| crystal | space group | case | functional | remark | (0/−1) acceptor level above the valence band [eV] |
|---|---|---|---|---|---|
| Mg₂TaN₃ | Cmc2₁ | N-site vacancy | ML-DD-RSH-CAM | further charges may be stable | 4.3 |
| CuCdGaS₃ | Cm | N substitutional on S | ML-r²SCAN with HSE06 band edges | further charges may be stable | 0.2 |
| Mg₂CrGaS₄ | I4̄ | Mg-site vacancy | ML-r²SCAN with HSE06 band edges | further charges may be stable | 0.8 |
| YOF | R3̄m | F-site vacancy | ML-DD-RSH-CAM | further charges may be stable | 7.1 |
| Bi2Te2O5(TeO3)2 | P21/c | Sb on Te's site | ML-HSE06 | further charges may be stable | 1.1 |
| Be₂CON₂ | P6₃/mmc | Be self-interstitial | ML-r²SCAN with HSE06 band edges | further charges may be stable | 3.8 |
| KTeOF₅ | P4/nmm | F self-interstitial | ML-HSE06 | further charges may be stable | 2.3 |
| Ag₂MgSiTeSe₃ | P2₁ | Ag-site vacancy | ML-r²SCAN with HSE06 band edges | further charges may be stable | 0.1 |
| Ga₄SiO₈ | C2/m | Cl substitutional on O | ML-r²SCAN with HSE06 band edges | further charges may be stable | 4.0 |
| Sr₃Ga₂P₄ | C2/c | Ga on the P site | ML-DD-RSH-CAM | further charges may be stable | 0.8 |
| ScVSi₃Sb₂Ir₂Ru₂ | P1 | Ir-site vacancy | ML-r²SCAN with HSE06 band edges | further charges may be stable | 0.5 |
| Fe3ReO8 | P1 | B on Re's site | ML-r²SCAN+rVV10 with HSE06 band edges | further charges may be stable | 1.3 |